monoclinic NaPSeS (Cc); ML-r²SCAN; electronic permittivity by r2SCAN 5.33
IrSeF (P3m1); ML-r2SCAN and r2SCAN+rVV10; electronic permittivity 8.8
triclinic nickel indium tungsten oxide (NiInW₂O₈) (P1); ML-HSE06; electronic permittivity 5.26
Cs2NaLaCl6 (R-3m); ML-HSE06; electronic permittivity 2.61
tetragonal Gd₂Ge₂O₇ (P4₁2₁2); ML-r2SCAN and HSE06; electronic permittivity 3.43
orthorhombic HoO(NO₃) (Aem2); ML-r²SCAN; electronic permittivity 3.06
HgIn2S4 (I-4); ML-r2SCANh; electronic permittivity 5.83
Nd4Mg3Ge3O15 (P-3m1); ML-r²SCAN; electronic permittivity by r2SCAN 3.90
tetragonal Rb₄OCl₂ (I4/mmm); ML-r2SCAN and r2SCAN+rVV10; electronic permittivity 2.50
monoclinic ZnSb₄Se₇ (C2/m); ML-r²SCAN; electronic permittivity by r2SCAN 17.1
triclinic In₂(N₂H₆)F₈·2H₂O (P1̄); ML-r²SCAN; electronic permittivity by r2SCAN 2.25
rhombohedral lithium aluminum titanium oxide (LiAlTi₂O₆) (R3); ML-r²SCAN; electronic permittivity 4.78
rhombohedral titanium tantalum vanadium oxide (Ti₈TaV₁₅O₅₆) (R3); ML-HSE06; electronic permittivity 4.45
ScAlN2 (Pmn21); ML-r²SCAN; electronic permittivity by r2SCAN 5.82
monoclinic zirconium tin oxide (Zr₃SnO₇) (P2₁/m); ML-r²SCAN; electronic permittivity by r2SCAN 5.09
triclinic C₁₆H₁₃IN₂O (P1̄); ML-HSE06; electronic permittivity 3.18